Estimates, from a fitted model

Columns: ML-estimated Young's modulus [gigapascals]; ML-estimated bulk modulus [gigapascals]; ML-estimated heat of formation [eV/atom]; ML-estimated shear modulus [gigapascals]; ML-estimated room-temperature thermal conductivity [W/(m K)]
Ca3CuO4: 176, 115, -2.64, 69, 5.6
B4Te: 211, 104, -0.11, 90, 42
Ca2NbO4OH: 117, 83, -2.89, 45, 2.4
Au6Ge5: 66, 102, 0.01, 22, 23
Ti0.75Mo0.25C: 488, 266, -0.81, 200, 27
Hf0.32V0.68C0.94: 442, 258, -0.69, 190, 18
Ti0.48Re0.52C: 481, 331, -0.44, 200, 31
Hf3Si0.37Ge0.63C2 (P63/mmc): 302, 189, -0.99, 130, 23
Ti0.7W0.3C: 519, 288, -0.77, 220, 27
FeNbV: 218, 208, -0.12, 79, 18
TiC0.882Si0.098: 417, 217, -0.97, 170, 31
Mn2Co3.42Ge0.58: 204, 147, -0.19, 80, 13
CsZn0.04Mg0.96F3: 63, 43.6, -3.53, 26, 1.9
Tb2O2(SO4): 128, 127, -3.05, 50, 3.4
Eu3Al2Co9Si9: 206, 132, -0.58, 80, 21
Ta0.33Fe0.67: 281, 239, -0.15, 110, 13
MnAlZn2: 140, 92, -0.14, 54, 20
HfCoBi: 178, 134, -0.44, 71, 9
Ta0.74Fe0.26: 263, 227, -0.07, 100, 17
Cu(NaO)2: 84, 64, -1.35, 32, 4.2
B4O: 412, 203, -0.89, 180, 70
Mn0.43Ag1.72Ir5B2: 239, 253, -0.14, 90, 15
RbNaSe: 28.3, 21.5, -1.29, 11, 1.3
Pt(FeB)2: 237, 241, -0.25, 90, 13